Estimates, from a fitted model

Columns: ML-estimated lattice parameter a [Å]; ML-estimated formation enthalpy [eV/atom]; ML-estimated bulk modulus [GPa]; ML-estimated mean atomic volume [Å³]
ZnSnTe4P2 (I-42m) | 6.5 -0.19 33 28.2
La3W(FO2)3 (P6_3/m) | 8.3 -3.58 120 13.99
Sr2Co12P7 (P-6) | 9.1 -0.68 160 12.71
Nb4CrC5 (Fm-3m) | 4.98 -0.57 290 10.69
SmVSeO6 (P-31c) | 6.4 -2.38 79 13.67
SrH8O2F6 (P-3m1) | 6.15 -1.96 27 9.56
RbCrO2 (R-3m) | 3.14 -2.09 130 12.96
N2K18Ge17 (P31m) | 13.0 -0.24 19 31.1